crystal, space group, system, theory, remark, result
Al4P5Y, "Cmc21, #36", -, ML-r2SCAN, -, compression modulus 82 GPa
Mg4AsCl5, C2/m, -, ML-HSE06, -, estimated band gap 3.06 eV
Hf3Nb6O24Pt, "P1, #1", -, ML-r2SCAN+U, -, compression modulus 95 GPa
"AlSi/HfO2 stack, with 4.5 O/nm² at the interface", -, -, ML-r2SCAN, a learned potential made the glass, unrelaxed work of separation 3.31 J/m²
melt-quenched amorphous Si0.84Bi0.16O0.731N0.792, -, -, ML-r2SCAN with HSE06's shift, a learned potential made the glass; this method failed a lab check, estimated optical band gap Eg from the Tauc plot 3.80 eV
amorphous Si54Ca20Al16B10 oxynitride with 54% N, -, -, ML-r2SCAN with HSE06's shift, a learned potential made the glass; this method failed a lab check, estimated optical band gap Eg from the Tauc plot 4.94 eV
CrPbSe4, "C2/m, #12", -, ML-r2SCAN+rVV10, -, bare plasma frequency ωpl 2.66 eV
(103) Ag4Rh surface, "I4/m, #87", -, ML-r2SCAN+rVV10, -, E_surf 1.52 J/m²
(201) AgGa3Y4 surface, "P4/mmm, #123", -, ML-r2SCAN, -, electron work function 3.43 eV
amorphous Y44Ni31Hf25 oxide, -, -, ML-r2SCAN+rVV10, a learned potential made the glass, formation energy E_f -3.34 eV per atom
Nb(110) on In2O3(0001) (corundum structure), -, -, ML-r2SCAN+rVV10 with HSE06 band edges, -, n-type Schottky barrier height -0.74 eV
MgNiO2, "P4/m, #83", -, ML-HSE06, -, static dielectric constant ε0 10.3
melt-quenched amorphous Ge22Sb56Se22 (at.%), -, -, ML-r2SCAN+rVV10, a learned potential made the glass, formation energy E_f 0.04 eV per atom
WC/GaAs(100) Schottky contact, -, -, ML-r2SCAN with HSE06 band edges, this method failed a lab check, n-type Schottky barrier height 0.60 eV
Cu2HfGa, P63/mmc, (20-21) surface, ML-r2SCAN+rVV10, -, electron work function 4.28 eV
C2H6TeI2 (dimethyltellurium diiodide), "C2/c, #15", -, ML-r2SCAN+rVV10, -, effective hole mass 1.06 m_0
junction between InAs and In0.5625Ga0.4375As0.875Sb0.125 on InAs(110), -, -, ML-HSE06 with spin–orbit coupling, this method failed a lab check, valence band offset (InAs relative to In0.5625Ga0.4375As0.875Sb0.125) -0.21 eV
GeN2Zn2, "I422, #97", -, ML-r2SCAN, -, intrinsic resistivity at 300 K 39.1 micro-ohm cm
melt-quenched amorphous (Al2O3)0.539(CaO)0.25(ZrO2)0.188(B2O3)0.023, -, -, ML-r2SCAN+rVV10, a learned potential made the glass, Young's modulus E 122 GPa
ZrSnSi2Se6, C2, (11-1) surface, ML-r2SCAN+rVV10, -, E_surf 0.33 J/m²
HgZnSeS, Ima2, -, ML-r2SCAN, -, "isotropic average of the lattice thermal conductivity tensor at 300 K without isotopic disorder (phonon Boltzmann equation, r2SCAN meta-GGA) 1.13 W m⁻¹ K⁻¹"
BeCd8O10Zn, "C2/m, #12", -, ML-HSE06, -, estimated band gap 1.12 eV
junction between Ba0.5Sr0.5HfO3 and KTaO3 on PbZr0.25Hf0.75O3(001), -, -, an ML model of a dielectric-dependent hybrid with spin–orbit coupling, this method failed a lab check, valence band offset (Ba0.5Sr0.5HfO3 relative to KTaO3) -0.45 eV
CsCO2N6, P21/c, -, ML-HSE06, -, estimated band gap 4.34 eV